Task: estimate the ML-r²SCAN with HSE06 band edges result for a zinc antisite on the calcium site in Zn3CaSe4 [P-43m] (at the allowed chemical potentials that minimize its formation energy) (remark: further charges may be stable).
Answer: formation energy with Fermi level in mid gap -0.16 eV

Task: estimate the ML-r²SCAN with HSE06 band edges result for interstitial hydrogen in NiMgO3 [P21212] (at the allowed chemical potentials that minimize its formation energy) (remark: further charges may be stable).
Answer: formation energy with Fermi level in mid gap 0.21 eV

Task: estimate the ML-DFT-HSE06 result for a (20-21)-oriented PbLiIO6 surface [P6322] (from the bulk band edges).
Answer: ionization potential 8.82 eV

Task: estimate the ML-DFT-r2SCAN result for SnTi2Hf [Cmcm].
Answer: estimated band gap 0.00 eV

Task: estimate the ML-DFT-HSE06 result for MnB5Nb6O24 [P-1].
Answer: estimated band gap 2.70 eV

Q: What does ML-r²SCAN+rVV10 with HSE06 band edges give for a ScAl3(110) contact on Li2Se(111) (remark: this method failed a lab check)?
A: The electron barrier is 1.06 eV.

Q: What does ML-r²SCAN+rVV10 give for Ta5Si3(110) on top of Si3Ge(112) [diamond structure (110)] (remark: this method failed a lab check)?
A: The work of separation is 3.56 J/m².

Q: What does ML-r²SCAN+rVV10 give for La(111) on quartz-type GeO2(0001) (remark: this method failed a lab check)?
A: The work of separation is 2.95 J/m².

Q: What does ML-HSE06 + SOC give for the GaAs0.6875P0.1875Sb0.125/Al0.9375Ga0.0625P heterojunction on Si0.75Ge0.25(001) (remark: this method failed a lab check)?
A: The hole barrier from the first layer into the second is 1.27 eV.

Task: estimate the ML-DFT-r2SCAN result for amorphous Si0.9Al0.1O1.347N0.402 (remark: a learned potential made the glass).
Answer: formation energy -2.41 eV/atom

Q: What does ML-r²SCAN+rVV10 give for SrNbO3(010) on top of WS2(0001), fit 2 (remark: this method failed a lab check)?
A: The work of separation is 0.94 J/m².

Task: estimate the ML-r²SCAN+rVV10 result for a (0 1 1)-oriented RuAc2O6 surface [P21/c].
Answer: surface energy 0.77 J/m²